ML-DFT-r2SCAN predicts that hexagonal Fe2 Pt3 Sn1 in #189 has an energy of formation of -0.26 eV/atom.
ML-DFT-HSE06 predicts that orthorhombic Cd6 S9 Te5 in #55 has an energy of formation of -0.41 eV/atom.
ML-r2SCAN+U gives orthorhombic Bi1 N3 Ni1 in #38 an energy of formation of 0.22 eV/atom.
ML-r2SCAN+U predicts that trigonal As2 Ba3 Co3 O14 Te1 in #150 has an energy of formation of -2.05 eV/atom.
ML-r2SCAN+rVV10 gives monoclinic Ac1 Ca2 P4 Pa1 in #10 an energy of formation of -1.51 eV/atom.
ML-DFT-r2SCAN gives monoclinic As3 Pt4 Rh5 in #8 an energy of formation of -0.27 eV/atom.
ML-DFT-r2SCAN gives hexagonal Mg3 O14 Sr5 in #176 an energy of formation of -2.16 eV/atom.
ML-DFT-r2SCAN predicts that Sc2Al4SiO12 in C2/c has an energy of formation of -3.17 eV/atom.